Estimates, from a fitted model

Columns: ML-estimated band gap [electronvolts]; ML-estimated ε_∞; ML-estimated energy of formation [eV atom⁻¹]; ML-estimated Debye characteristic temperature [K]; ML-estimated bulk modulus B [gigapascals]
Li0.2Ag0.8KS is 2.23 4.2 -1.0 215 28.3
Pb0.4Ba0.6Se is 1.55 7.7 -1.6 179 37.0
Cr0.03Sr1.97TiO3F2 is 3.18 3.3 -3.6 388 90
Tl4EuI6 is 2.25 5.5 -1.0 100 16.8
Sr12Co2Si3O9 is 1.34 5.9 -2.2 321 64
Al2GeTe3 is 1.34 9 -0.49 194 26.1
Mo7O25Sr3Zr2 is 2.55 4.0 -2.6 333 53
Fe3Ga3.76Cr0.24V6H12O30 (space group P21/c, no. 14) is 2.13 3.8 -1.8 475 84
CdBi2Se4 is 0.63 15 -0.41 171 45.5
Al5Sb(BaO3)4 is 4.57 2.9 -3.2 368 86
Tc3S7Br7 is 1.30 6.1 -0.52 167 16.9
Ho0.94Dy0.06N is 1.77 9 -1.9 475 180
Li2Y4S7 is 2.79 5.6 -2.2 331 57
KTmS1.75Se0.25 is 3.69 4.5 -2.1 284 48.2
La6CdSe2O14 is 4.25 3.8 -2.9 331 90
LiGaS1.9O0.1 is 3.93 4.4 -1.3 361 51
CsZr0.5Mo1.5O6 is 3.46 3.4 -2.4 244 30.7
Cs3Bi1.24Sb0.76Br9 is 2.41 4.4 -1.3 125 13.8
CsGe2BO6 (space group I41/acd) is 5.21 2.9 -2.2 407 76
Na2SiCl6 is 6.04 2.6 -1.8 211 15.1
Li3GaP2 is 2.23 7.4 -0.74 503 48.7
GeAs1.9Sn0.1 (space group Pbam, no. 55) is 1.01 13 -0.07 243 31.4
ordered BaSrB2O5 is 5.45 2.8 -3.1 330 66
Sr3B7NbS16 is 2.51 5.3 -1.1 299 36.1
SiNi2Se4 is 0.88 11 -0.46 263 74
PSb(SeO4)2 is 4.16 3.4 -1.5 311 36.9
Zr0.75NiSn0.25O3 is 3.38 4.4 -2.4 543 185
Rb2ZrCl4I2 (space group Fm-3m, no. 225) is 2.89 3.3 -2.0 143 13.1
ZnHBr (space group F-43m, no. 216) is 4.87 3.4 -0.58 175 16.3
La0.92Ca0.08VI5O16 is 3.29 4.2 -1.0 250 37.3
CaZn1.94Mn0.06N2 is 1.86 6.6 -0.61 511 128
Mg1.98Zn0.02Si is 0.85 14 -0.22 568 54